{"formula": "crystalline NbAlN2 on amorphous ZrO2", "xc": "ML-DFT-r2SCAN", "remark": "a learned potential made the glass", "ideal work of separation with unrelaxed surfaces [J m-2]": 3.12}
{"formula": "film of crystalline TaZrN2 on amorphous alumina", "xc": "ML-DFT-r2SCAN", "remark": "a learned potential made the glass", "ideal work of separation with unrelaxed surfaces [J m-2]": 1.06}
{"formula": "film of Hf3Zn on amorphous hafnium silicate", "xc": "ML-DFT-r2SCAN", "remark": "a learned potential made the glass", "ideal work of separation with unrelaxed surfaces [J m-2]": 2.48}
{"formula": "film of LaPb on amorphous zirconia", "xc": "ML-DFT-r2SCAN", "remark": "a learned potential made the glass", "ideal work of separation with unrelaxed surfaces [J m-2]": 2.80}